Estimated by a model fitted to DFT

Compound & System & Method & Long-range migration barrier [eV] \\
\hline
4H-SiC & Ru_C-V_C pair with charge 0 & ML-predicted HSE06 & 4.56 \\